Estimated by a model fitted to DFT

crystal & theory & ideal work of separation (W$_{sep}$) [J/m2] \\
\hline
fcc Cu(110)/cubic NdSe(100) junction & ML-estimated r2SCAN+rVV10 & 1.72 \\